Formula & Symmetry & System & Theory & Remark & Result \\
\hline
Zn$_3$Ni$_2$Mg$_3$ & Cmcm & - & ML-r²SCAN & - & heat of formation with spin-orbit effects included -0.1 eV per atom \\
Pt (001) on top of Mo$_2$N (001) (anti-anatase structure) & - & - & ML-r2SCAN+rVV10 & this method failed a lab check & work of adhesion (lesser of the work of separation and twice the metal surface energy) 4.3 J/m2 \\
CuPtPd & I4mm & - & ML-r²SCAN & - & lowest plasmon energy ħω_pl 23 eV \\
CsRu2O6 & Fd-3m & - & ML-r²SCAN & - & elastic modulus 195 GPa \\
Ni21Ge2B6 & Fm-3m & - & ML-r²SCAN & - & phonon free energy at 200 K 37 meV/atom \\
TiSi$_2$ (010) [Fddd] covered by CsPbCl$_3$ (100) & - & - & ML-r2SCAN+rVV10 & - & minimum atom–atom distance between film and substrate 2.3 Å \\
VCrTlI$_6$ & P$\bar{3}$1c & - & ML-r2SCAN+U+rVV10 shifted to the HSE06 gap & - & Δn at 589 nm 0.19 \\
AgInBe$_3$CaP$_4$ & P2$_1$/c & - & ML-r2SCAN+rVV10 shifted to the HSE06 gap & - & ideal solar cell efficiency η (thickness L = 0.5 μm, direct absorption) 17 % \\
Y2Si2O7 & C2/m & V on Y's site, in the growth that favours it most & ML-r2SCAN with HSE06 band edges & further charges may be stable & charge-state +1 formation energy (E$_F$ at the VB maximum) -1.5 eV \\
SnIr$_2$Nb$_2$Si & Cm & - & ML-r²SCAN & - & r²SCAN energy gap without spin-orbit interaction 0.7 eV \\
NiTc$_3$ & I4/mmm & - & ML-r²SCAN & - & elastic constant C$_{12}$ 240 GPa \\
Ba3WO6 & P1 & - & ML-r2SCAN+SOC & - & spin splitting ΔE$_{VB}$ 1.1 meV \\
TlZnCuBa & R3m & - & ML-r²SCAN & - & elastic constant C$_{13}$ 23 GPa \\
Sc4SiPBi2 & R3 & - & ML-r2SCAN+rVV10 & - & reflectivity (633 nm) 44 % \\
CdCa$_4$Dy$_3$ & P4/mmm & - & ML-r2SCAN+rVV10 & - & density of states at the Fermi level 0.8 per eV per atom \\
Ca4RuSn & C2/c & - & ML-r²SCAN & - & imaginary part of the dielectric constant due to interband transitions at 2 eV 14 \\